# A fitted model's guesses for real and hypothetical materials

When TmBi2SbAs2O12 (P-1) is calculated with ML-DFT-r2SCAN, the incompressibility is 124 GPa.
When Fr2AgRhF6 (Fm-3m) is calculated with ML-DFT-HSE06, the predicted electronic band gap is 3.82 eV.
We ran ML-DFT-r2SCAN on Y2AgSe (Cmcm) and found that its modulus of elasticity in shear is 33.0 GPa.
We ran ML-HSE06+SOC on the GaAs0.9375P0.0625/In0.125Ga0.875As0.5P0.5 interface, coherently strained to (001)-oriented In0.125Ga0.875P (remark: this method failed a lab check) and found that its band offset VBM(GaAs0.9375P0.0625) − VBM(In0.125Ga0.875As0.5P0.5) is 0.22 eV.
We ran ML-DFT-r2SCAN on the (11-20) surface plane of Ti3Co4Ga (R-3m) and found that its workfunction is 4.37 eV.
When a crystalline Hf3W electrode on a-ZrO2 is calculated with ML-DFT-r2SCAN (remark: a learned potential made the glass; this method failed a lab check), the effective work function is 3.58 eV.
We ran ML-DFT-r2SCAN on the (100) surface plane of Nb2S5 (C2/c) (from the bulk band edges) and found that its IP is 5.61 eV.
We ran ML-DFT-r2SCAN on the Pd5In3/Si (110) contact and found that its interfacial energy is 0.30 J/m^2.